Estimates from a network trained on simulations for possibly hypothetical materials:

When CaSbI2 (space group I-42d) is calculated with ML-r2SCAN+rVV10, the Young's modulus is 13.2 GPa.
We ran ML-r2SCAN meta-GGA on BaSrMg12Ga4Co4 (space group P-4m2) and found that its Young's modulus is 73 GPa.
When CoN (space group P-6m2) is calculated with ML-r2SCAN+rVV10, the Young's modulus is 288 GPa.
We ran ML-r2SCAN+rVV10 on LaAs5 (space group P21/m) and found that its Young's modulus is 69 GPa.
We ran ML-r2SCAN meta-GGA on La2Sn2Te5 (space group P-3m1) and found that its Young's modulus is 38.8 GPa.
When TaCuSn4 (space group F222) is calculated with ML-r2SCAN+rVV10, the Young's modulus is 128 GPa.
When Ta2Hf9Ga3 (space group P-3m1) is calculated with ML-r2SCAN meta-GGA, the Young's modulus is 138 GPa.
When K2ZnP4O12 (space group Cc) is calculated with ML-r2SCAN meta-GGA, the Young's modulus is 63 GPa.
We ran ML-r2SCAN+U on Cs3GaNb4W4O24 (space group P1) and found that its Young's modulus is 91 GPa.
When Fe3As (space group Pm-3n) is calculated with ML-r2SCAN meta-GGA, the Young's modulus is 156 GPa.
We ran ML-r2SCAN meta-GGA on Ti10GaSb5 (space group I422) and found that its Young's modulus is 172 GPa.
When Na3Pt3SbSi2O14 (space group P321) is calculated with ML-r2SCAN meta-GGA, the Young's modulus is 103 GPa.
We ran ML-r2SCAN meta-GGA on YZr2NiZn2Al3 (space group Amm2) and found that its Young's modulus is 178 GPa.
We ran ML-r2SCAN meta-GGA on Y2MgCu2 (space group Cmmm) and found that its Young's modulus is 51 GPa.
When La2PdCu2 (space group Fm-3m) is calculated with ML-DFT (PBEsol), the Young's modulus is 44.8 GPa.
We ran ML-r2SCAN+rVV10 on C4H16I2CuN4O8 (space group P-1) and found that its Young's modulus is 23.7 GPa.